Surrogate-model predictions for materials that may not exist

Ir5RuIn2B2 in P4/mbm, neutral In vacancy, In-rich / ML-r²SCAN / defect formation energy: 1.16 eV
BaZrO3(0001) surface in R-3, rhombohedral, from the bulk band edges / ML-r²SCAN / ionization potential (IP): 3.23 eV
a-Ti-Al-O (cation ratio Ti:Al = 59:41) / ML-r2SCAN+rVV10 (remark: a learned potential made the glass) / E_form: -3.26 eV per atom
ML ZrS3 contacted by Al(100) / ML-r2SCAN+rVV10 / unrelaxed interfacial cleavage energy: 0.70 J m-2
(La,Nb)O_x-inserted amorphous SiO2/HfO2 (inserted cations: 50% La, 50% Nb) / ML-r²SCAN (remark: a learned potential made the glass; this method failed a lab check; the HfO2 is largely crystalline) / ΔV_T: -0.374 V
amorphous germanium-silicon-tellurium (18 at.% Ge, 23 at.% Si and 59 at.% Te) / ML-r2SCAN with HSE06's shift (remark: a learned potential made the glass; this method failed a lab check) / predicted E_g (Tauc): 0.86 eV
Fm-3m SrO(100) on Fm-3m Cs2SnCl6(100) / ML-r2SCAN+rVV10 with HSE06 band edges / valence-band offset (SrO minus Cs2SnCl6): 2.05 eV
P4/mmm FePt(100) on top of P-43n Ag3PO4(100) / ML-r2SCAN+rVV10 with HSE06 band edges (remark: this method failed a lab check) / n-type barrier height: 0.34 eV